Neural-network predictions for materials that may not exist (not first-principles results)

With ML-r²SCAN+rVV10, we obtain for a rhombohedral GeSb<sub>2</sub>Te<sub>4</sub> (0001)/monoclinic Al<sub>2</sub>O<sub>3</sub> (100) junction a shortest nearest-neighbour distance across the interface of 3.39 Å.

With ML-r²SCAN+rVV10, we obtain for a cubic LaPt<sub>2</sub> (111)/tetragonal InGaP<sub>2</sub> (001) [zincblende (100)] junction a shortest nearest-neighbour distance across the interface of 2.40 Å.